Machine-learning estimates, not calculations

Task: estimate the ML-estimated r2SCAN+rVV10 result for B2 PrMg (100) grown on hexagonal LiPd (10-11).
Answer: interface separation energy 2 J/m²

Q: What does ML-estimated r2SCAN+rVV10 give for tetragonal Mo2B (001) grown on hexagonal WC (10-10)?
A: The interface separation energy is 6.2 J/m².

Task: estimate the ML-estimated r2SCAN+rVV10 result for cubic NiAl (110) grown on orthorhombic CaZrO3 (100) (remark: this method failed a lab check: work of separation).
Answer: interface separation energy 1.4 J/m²

Task: estimate the ML-estimated r2SCAN+rVV10 result for cubic MgAu (110) grown on rhombohedral TlSbTe2 (11-20) (remark: this method failed a lab check: work of separation).
Answer: interface separation energy 0.8 J/m²

Task: estimate the ML-estimated r2SCAN+rVV10 result for Pm-3m TmMg(100) on Pnma NiGe(101).
Answer: interface separation energy 3.3 J/m²

Q: What does ML-estimated r2SCAN+rVV10 give for hexagonal Ti (10-11) grown on fcc Pt (100)?
A: The interface separation energy is 6.9 J/m².

Task: estimate the ML-estimated r2SCAN+rVV10 result for I-42m V3S(110) on F-43m AlP(110) (remark: this method failed a lab check: work of separation).
Answer: interface separation energy 1.7 J/m²

Task: estimate the ML-estimated r2SCAN+rVV10 result for the BaO-terminated cubic perovskite-type BaSnO3 (001)–V (110) interface (remark: this method failed a lab check: a work of adhesion's change between two substrates).
Answer: work of interfacial separation per unit area 1.5 J/m²